Approximate values from a learned model for materials that may not exist (not first-principles results):

crystal, method, remark, valence offset (film less substrate) [eV]
Pnma Sb2Se3 (100)/Pmc2_1 AlGaN2 (010) [wurtzite (10-10)] heterostructure, ML-r2SCAN+rVV10 with HSE06 band edges, -, 1.22
R-3m Bi2Te3(0001) on R-3m CuAlO2(01-12), ML-r2SCAN+rVV10 with HSE06 band edges, -, 0.46
Fm-3m Cs2TeCl6 (110)/P4/nmm SnO (001) heterostructure, ML-r2SCAN+rVV10 with HSE06 band edges, -, -2.59
P-3m1 MgBr2 (0001)/I-42d CuInSe2 (101) heterostructure, ML-r2SCAN+rVV10 with HSE06 band edges, -, -2.32
P2_1 Te2O5 (100)/I4/m Ba2CaWO6 (001) heterostructure, ML-r2SCAN+rVV10 with HSE06 band edges, -, -0.55
Pnma GdGaO3(001) on R-3m NaRhO2(10-14), ML-r2SCAN+rVV10 with HSE06 band edges, 4f levels left out, -1.85
Pnma MgB4 (101)/Fddd SrN6 (001) heterostructure, ML-r2SCAN+rVV10 with HSE06 band edges, -, 3.75
"P2_1/c La2Si2O7 (011)/R-3m Ba3As2O8 (01-12) heterostructure, fit 2", ML-r2SCAN+rVV10 with HSE06 band edges, -, 0.54
I-42d CdSiAs2 (110)/P6_3mc AlN (10-10) heterostructure, ML-r2SCAN+rVV10 with HSE06 band edges, -, 2.39
"F-43m GaP(100) on I-43d Bi4Si3O12(100), fit 2", ML-r2SCAN+rVV10 with HSE06 band edges, -, 2.08
Fm-3m CaO (100)/Fddd Sc2S3 (001) heterostructure, ML-r2SCAN+rVV10 with HSE06 band edges, -, -1.28
Pm-3m Mg3NF3(100) on Pnma Sb2S3(100), ML-r2SCAN+rVV10 with HSE06 band edges, -, -0.80